Estimates, from a fitted model

Pb4Ca11SeO18 has an ML-estimated volume per atom that is 14.82 Å³. Ag2CdLa2GeSe7 has an ML-estimated band gap energy that is 1.28 eV. IrW2S8 has an ML-estimated elastic constant C12 that is 16.2 GPa. Sn2CoI10 has an ML-estimated melting temperature that is 476 kelvin. NaGaH2CO5 has an ML-estimated formation enthalpy that is -1.68 eV/atom. Si3Sb has an ML-estimated band gap energy that is 0.93 eV. Pr2Al2P0.4Si0.6Ge (I41md) has an ML-estimated Poisson's ratio that is 0.23. Cs3Sb2Br7.6I1.4 [P-3m1] has an ML-estimated volume per atom that is 39.4 Å³.